At the ML-DFT-HSE06 level, Sb on the Sn site (Sb_Sn) in SnI4O12 (space group P-1, No. 2) (remark: further charges may be stable) shows a transition level above valence band (+1/0) of 3.0 eV.
According to ML-r2SCAN+rVV10 and HSE06, CsGeI2Br (space group Cm, No. 8) has a static dielectric constant of 19.
At the ML-DFT-r2SCAN level, a single Rh ↔ Zr site swap in Rh5Zr (space group P4/mmm, No. 123) (charge: 0) shows an energy to exchange two nearby atoms of 1.0 eV.
According to ML-r2SCAN with hybrid band edges, 4H-SiC with an a-Tb0.7Hf0.3O1.65 overlayer (remark: a learned potential made the glass; this method failed a lab check; 4f levels left out) has an electron barrier of 0.2 eV.
According to ML-DFT-r2SCAN, a neutral O vacancy (V_O) in Ta2CdSbO8 (space group C2/c, No. 15) (O-rich chemical potentials) has a formation energy of 3.4 eV.
According to ML-r2SCAN+rVV10, Ba5In2Sb6Se17 (space group Pc) has a predicted band gap of 1.2 eV.
According to ML-r2SCAN with HSE06 band edges, the O self-interstitial (O_i) in Ta4YLa3O16 (space group P1, No. 1) (remark: further charges may be stable) has a transition level above valence band (+1/0) of 1.0 eV.
At the ML-DFT-r2SCAN level, Zn3Be4PdNi5 (space group I4mm, No. 107) shows a plasma frequency of 5.1 eV.
At the ML-r2SCAN+rVV10 level, bilayer TaS2Cl2 (remark: this method failed a lab check) shows a work of separation of 0.23 J/m².
According to ML-r2SCAN+rVV10, YTl2LiCl6 (space group P2_1/c, No. 14) has a hole mass of 2.0 m_e.
At the ML-PBE0 level, C on O's site in MgO (space group Fm-3m) (remark: further charges may be stable) shows a transition level above valence band (0/-1) of 4.3 eV.
At the ML-r2SCAN+rVV10 level, C9H8S (space group P2_1/c, No. 14) shows a hole mass of 6 m_e.
At the ML model of a dielectric-dependent hybrid+SOC level, the junction between SrHfxGe1−xO3 (x = 0.25) and Sr0.5Pb0.5Hf0.5Ti0.5O3 grown on SrTiO3(001) (remark: this method failed a lab check) shows an electron barrier from the first layer into the second of -0.2 eV.
According to ML-optB86b-vdW, V3Si2 (space group P4/mbm, No. 127) has a formation energy of -0.5 eV per atom.
According to ML-DFT-r2SCAN, Mo4La3N3 (space group R3, No. 146) has a predicted band gap of 0.0 eV.
According to ML-DFT-r2SCAN, a neutral Ta vacancy (V_Ta) in TaGaO4 (space group P-1, No. 2) (Ta-rich chemical potentials) has a formation energy of 15.8 eV.
At the ML-r2SCAN with HSE06 band edges level, ScNi2Ga/N-terminated diamond(001) (remark: this method failed a lab check) shows an electron barrier of 3.4 eV.
According to an ML model of a dielectric-dependent hybrid+SOC, the junction between β-AlxIn1−xGaO3 (x = 0.75) and β-Al1.25In0.25Ga0.5O3 grown on β-Al0.5Ga1.5O3(−201) (remark: this method failed a lab check) has an electron barrier from the first layer into the second of 0.3 eV.
According to ML-r2SCAN+rVV10, amorphous C41B41Si18 at 2.527 g/cm³ (remark: a learned potential made the glass) has a Young's modulus of 280 GPa.
At the ML-r2SCAN+rVV10 level, the Y2Mn3C (210) surface (space group P4_132, No. 213) shows a work function of 3.2 eV.
According to ML-r2SCAN+rVV10, inverse perovskite Ba3GeO (space group Pnma, No. 62) has a mean lattice thermal conductivity with one isotope of each element at 300 K by the Boltzmann equation in r2SCAN of 1.2 W/(m K).
According to ML-DFT-HSE06, interstitial H (H_i) in Al2ZnS4 (space group Fd-3m, No. 227) (remark: further charges may be stable) has a transition level above valence band (0/-1) of 2.4 eV.
According to ML-DFT-r2SCAN, the Ge3Sn (130) surface (space group Cmcm, No. 63) has a work function of 4.5 eV.
According to ML-DFT-HSE06, C on the Te site (C_Te) in B2CaTe2 (space group Cmc2_1, No. 36) (remark: further charges may be stable) has a transition level above valence band (0/-1) of 0.3 eV.